Estimates, from a fitted model

For each compound: ML-estimated formation enthalpy [eV/atom]; ML-estimated thermal conductivity [W/(m K)]; ML-estimated Debye temperature [kelvins]; ML-estimated bulk modulus [gigapascals]
CsNdBr$_{4}$, -2.23 0.474 127 14.3
Li$_{2}$Ce$_{2}$Sn$_{2}$N$_{2}$O$_{11}$, -2.12 2.15 399 88
OsO$_{3}$, -0.96 70 381 188
KB(NH$_{2}$)$_{4}$, -0.44 1.76 362 19.9
NaCaH$_{3}$, -0.49 5.3 531 32.2
Br$_{9}$Co$_{3}$Ga, -0.80 1.14 146 15.1
Ag$_{2}$S$_{5}$, -0.04 0.75 198 27.5
Au$_{3}$Se$_{2}$, 0.01 1.59 118 40.8
Co$_{2.07}$Cu$_{0.92}$Te$_{2.8}$S$_{1.2}$, -0.32 5.7 232 81
Ir$_{0.33}$Co$_{0.67}$O$_{2}$, -1.02 17.6 497 219
CaBaCl4, -2.87 1.23 229 31.5
I4/mcm TlO$_{3}$, -0.37 2.55 238 80
La$_{4}$Ge$_{3}$S$_{12}$, -1.57 1.18 272 51
TmO2, -3.43 5.2 418 180
Nb0.1904Ta0.7616B2, -0.67 66 671 316
Cu0.9Co0.1AsO5.5H4, -1.14 2.59 388 42.0
MoMg$_{4}$, 0.07 12.5 337 53
NbAl$_{0.5}$Cu$_{1.5}$, -0.22 16.0 391 174
Y$_{2}$GeN$_{2}$O$_{2}$, -2.30 6.0 425 138
Al2Tl3In6As11, -0.25 2.57 232 61
Nb$_{2}$Si, -0.61 27.5 484 193
KInCl4, -1.67 1.08 157 12.7
Cd$_{3}$Mn$_{2}$Pr, -0.19 8.9 223 64
NaYGeF$_{8}$, -3.39 1.63 329 43.2
KCdBr$_{3}$, -1.48 0.56 155 20.2
Y$_{0.2}$Hf$_{0.8}$Zn$_{3}$, -0.33 19.1 322 103
LiCr$_{3}$Fe$_{3}$NO$_{12}$, -1.88 4.51 574 165
SePd$_{3}$, -0.19 4.84 216 130
Tb$_{2}$Ga$_{4}$Se$_{9}$, -1.23 1.02 234 49.3
Pnma NbAsO5, -2.14 4.81 428 61
Na$_{1.2}$Y$_{0.02}$Nb$_{0.98}$Cl$_{6}$, -1.62 0.89 179 11.8
Li$_{5}$CoO$_{4}$, -1.90 5.1 623 84